Predictions of a model fitted to DFT for materials that may not exist (not first-principles results):

formula; symmetry; case; functional; defect formation energy [eV]
tetragonal ThCdCu₂SnTe₇; I4̄2m, no. 121; neutral Te vacancy, Te-rich; ML-r2SCAN+rVV10; 1.05